Properties predicted by machine learning for materials that may not exist (not simulated directly).

compound & symmetry & system & functional & ionization potential [eV] \\
\hline
monoclinic CuTi$_{2}$O$_{5}$ & C2/m, no. 12 & (110) face, from the bulk band edges & ML-DFT-r2SCAN & 6.4 \\
ZnSc$_{2}$O$_{4}$ spinel & - & (111) face, from the bulk band edges & ML-DFT-r2SCAN & 4.4 \\
cubic Lu$_{2}$ZnSe$_{4}$ & Fd$\bar{3}$m, no. 227 & (100) face, from the bulk band edges & ML-DFT-HSE06 & 6.1 \\
monoclinic Sr$_{4}$Li$_{4}$HfTiS$_{10}$ & P2$_{1}$/m, no. 11 & (001) face, from the bulk band edges & ML-DFT-HSE06 & 5.4 \\